# Estimates from a network trained on simulations for materials that may not exist

Calculations on Mn solute in Ta at 800 K with ML-r²SCAN yield a free energy of segregation to grain boundaries of -0.69 eV.
With ML-r²SCAN, we obtain for Tl solute in Cu at 450 K a free energy of segregation to grain boundaries of -0.76 eV.
With ML-r²SCAN, we obtain for Mn solute in Ag at 750 K a free energy of segregation to grain boundaries of -0.01 eV.
With ML-r²SCAN, we obtain for Cr solute in Ru at 900 K a free energy of segregation to grain boundaries of -0.18 eV.
With ML-r²SCAN, we obtain for Te solute in Ni at 400 K a free energy of segregation to grain boundaries of -0.95 eV.
With ML-r²SCAN, we obtain for V solute in W at 700 K a free energy of segregation to grain boundaries of -0.17 eV.
Calculations on Hf solute in Au at 850 K with ML-r²SCAN yield a free energy of segregation to grain boundaries of -0.15 eV.
Calculations on Tc in Mo at 600 K with ML-r²SCAN yield a free energy of segregation to grain boundaries of -0.37 eV.
With ML-r²SCAN, we obtain for Ti solute in Cu at 500 K a free energy of segregation to grain boundaries of -0.45 eV.
Calculations on Tc solute in Cu at 400 K with ML-r²SCAN yield a free energy of segregation to grain boundaries of -0.31 eV.
Calculations on Be solute in Mo at 400 K with ML-r²SCAN yield a free energy of segregation to grain boundaries of -1.35 eV.
Calculations on Y solute in Pt at 650 K with ML-r²SCAN yield a free energy of segregation to grain boundaries of -0.71 eV.
With ML-r²SCAN, we obtain for In in Ir at 550 K a free energy of segregation to grain boundaries of -0.80 eV.
With ML-r²SCAN, we obtain for P solute in Ni at 800 K a free energy of segregation to grain boundaries of -1.01 eV.
Calculations on Tl solute in Ni at 800 K with ML-r²SCAN yield a free energy of segregation to grain boundaries of -0.96 eV.
Calculations on In solute in Ag at 400 K with ML-r²SCAN yield a free energy of segregation to grain boundaries of -0.14 eV.